Estimated by a model fitted to DFT

- Al2O3 in C2/m, N in interstitial configuration, q = +3, θ-phase: estimated r2SCAN migration barrier 1.74 eV
- ZrO2 in P21/c, carbon migration by the interstitial mechanism, monoclinic, charge 0: ML-predicted HSE06 migration barrier 2.1 eV
- GeO2 in P42/mnm, +2 state of diffusing Co interstitials, rutile: ML-estimated HSE06 long-range migration barrier 0.48 eV
- ZnSe in F-43m, C(Se) diffusing via V(Se), q = 0, zinc-blende: estimated r2SCAN kinetic barrier to long-range diffusion 1.99 eV
- Si in Fd-3m, vacancy-mediated Mn diffusion, diamond-cubic, on Si's site, paired with a vacancy of Si, charge 0: estimated HSE06 long-range migration barrier 1.37 eV
- 3C-SiC, interstitial Co atom, q = +2: ML-estimated r2SCAN migration barrier 2.52 eV